Machine-learning estimates, not calculations

## baddeleyite-type HfO2, O-site P neighboring an O interstitial
estimated hybrid DFT (HSE06) results
binding energy (positive if they attract) (Fermi level at the conduction band's bottom): 0.08 eV

## h-BN [P63/mmc], interstitial F next to interstitial Li
estimated hybrid DFT (HSE06) results
binding energy (positive if they attract) (between neutral defects): 5.92 eV

## 2H-WSe2, Se-site O neighboring W-site Si
ML-predicted hybrid DFT (HSE06) results
binding energy (positive if they attract) (Fermi level at the valence band's top): 0.15 eV

## HfZrO4 [Pc], Hf-site Ti neighboring a Cu interstitial defect, ordered arrangement of the alloy atoms
estimated hybrid DFT (HSE06) results
binding energy (positive if they attract) (Ti_Hf(0) + Cu_i(+3) → Ti_Hf–Cu_i(+3)): 0.56 eV

## 4H-SiC [P63mc], C-site Al neighboring Si-site Mg
ML-estimated hybrid DFT (HSE06) results
binding energy (positive if they attract) (Al_C(+2) + Mg_Si(0) → Al_C–Mg_Si(+2)): 2.45 eV

## sapphire (Al2O3), C interstitial defect neighboring a Cr interstitial defect
surrogate hybrid DFT (HSE06) results
binding energy (positive if they attract) (C_i(-1) + Cr_i(0) → C_i–Cr_i(-1)): 2.33 eV

## w-AlN, Al-site W neighboring Al-site Y
estimated hybrid DFT (HSE06) results
binding energy (positive if they attract) (W_Al(0) + Y_Al(0) → W_Al–Y_Al(0)): 0.27 eV

## B3 AlAs, Al-site Fe neighboring Al-site Hf
estimated hybrid DFT (HSE06) results
binding energy (positive if they attract) (Fe_Al(-1) + Hf_Al(+1) → Fe_Al–Hf_Al(0)): 0.52 eV